A fitted model's guesses (not calculations):

ML-HSE predicts that rhombohedral MgAl2Te2S2(11-20) surface in R3 (from the bulk band edges) has an ionization potential (IP) of 6.6 eV. ML-HSE gives triclinic C21H18O7(102) surface in P1 (from the bulk band edges) an ionization potential (IP) of 6.2 eV. ML-HSE gives cubic Rb2TiAlBO6(100) surface in F-43m (from the bulk band edges) an ionization potential (IP) of 6.0 eV. ML-r²SCAN predicts that a (10-1)-oriented surface of monoclinic TcSi22O44(PO4) in C2 (from the bulk band edges) has an ionization potential (IP) of 6.3 eV. ML-r2SCAN+rVV10 gives a (001)-oriented surface of tetragonal Cu2MgSnSe4 (copper magnesium tin selenide) in I-42m (from the bulk band edges) an ionization potential (IP) of 5.0 eV. ML-r²SCAN gives monoclinic Fe2Ti4O11(310) surface in C2/c (from the bulk band edges) an ionization potential (IP) of 7.3 eV. ML-r²SCAN gives a (12-31)-oriented surface of hexagonal GeAs (germanium monoarsenide) in P63/m (from the bulk band edges) an ionization potential (IP) of 5.1 eV. ML-HSE predicts that a (110)-oriented surface of monoclinic Na2VO(Ce2O7) in P21/c (from the bulk band edges) has an ionization potential (IP) of 7.1 eV. ML-r²SCAN gives monoclinic RbMoO3Br(001) surface in P21/m (from the bulk band edges) an ionization potential (IP) of 7.3 eV. ML-HSE gives the (110) surface of Ca6ZrSe8 in Fm-3m (from the bulk band edges) an ionization potential (IP) of 5.2 eV. ML-HSE predicts that tetragonal MgIn2SiAs4(100) surface in I-42m (from the bulk band edges) has an ionization potential (IP) of 5.5 eV. ML-HSE predicts that tetragonal Ge2SiS6(111) surface in I-42d (from the bulk band edges) has an ionization potential (IP) of 7.0 eV. ML-r²SCAN gives tetragonal Ca2ZnPtO3Se(001) surface in P4/nmm (from the bulk band edges) an ionization potential (IP) of 4.9 eV. ML-r²SCAN predicts that monoclinic RbTlO(31-1) surface in C2/m (from the bulk band edges) has an ionization potential (IP) of 3.3 eV. ML-HSE predicts that monoclinic SrBiCuS3(10-1) surface in P21/m (from the bulk band edges) has an ionization potential (IP) of 4.2 eV. ML-r²SCAN gives a (011)-oriented surface of monoclinic Ni3(PO4)2 (nickel orthophosphate) in P21/c (from the bulk band edges) an ionization potential (IP) of 7.9 eV. ML-r2SCAN+rVV10 predicts that the (110) surface of MnGa2Se4 in P-42m (from the bulk band edges) has an ionization potential (IP) of 6.1 eV. ML-HSE predicts that rhombohedral YZnAsO(10-11) surface in R-3m (from the bulk band edges) has an ionization potential (IP) of 3.8 eV. ML-r2SCAN+rVV10 gives monoclinic Cs2YP2S7(210) surface in C2 (from the bulk band edges) an ionization potential (IP) of 5.6 eV. ML-HSE gives monoclinic CsMgInAs2(001) surface in C2/m (from the bulk band edges) an ionization potential (IP) of 2.3 eV. ML-r²SCAN predicts that tetragonal AlTaS4(110) surface in I41md (from the bulk band edges) has an ionization potential (IP) of 6.3 eV. ML-HSE gives orthorhombic RbV2O4(IO3)3(310) surface in Ima2 (from the bulk band edges) an ionization potential (IP) of 8.1 eV. ML-HSE gives the (10-2) surface of BiCuVO5 in P21/c (from the bulk band edges) an ionization potential (IP) of 7.4 eV. ML-r²SCAN predicts that tetragonal lutetium digermanate(100) surface (from the bulk band edges) has an ionization potential (IP) of 8.6 eV. ML-r²SCAN gives rhombohedral LiBaB9O15(11-20) surface in R3c (from the bulk band edges) an ionization potential (IP) of 7.9 eV. ML-r²SCAN gives tetragonal BaSrZn2F8(101) surface in I-4 (from the bulk band edges) an ionization potential (IP) of 7.8 eV. ML-HSE predicts that rhombohedral ZnInAsTe(11-20) surface in R3m (from the bulk band edges) has an ionization potential (IP) of 5.4 eV. ML-r²SCAN gives triclinic SrCuP2O7(001) surface in P-1 (from the bulk band edges) an ionization potential (IP) of 6.6 eV. ML-HSE gives the (10-110) surface of GeAs2S4 in R-3m (from the bulk band edges) an ionization potential (IP) of 5.4 eV. ML-r2SCAN+U gives monoclinic CuNiBi4O8(100) surface in C2/m (from the bulk band edges) an ionization potential (IP) of 4.6 eV. ML-r2SCAN+U gives a (10-11)-oriented surface of trigonal CoWO3(BO3) in P-3 (from the bulk band edges) an ionization potential (IP) of 8.3 eV. ML-r2SCAN+rVV10 predicts that cubic LaGa26As27(111) surface in F-43m (from the bulk band edges) has an ionization potential (IP) of 4.9 eV.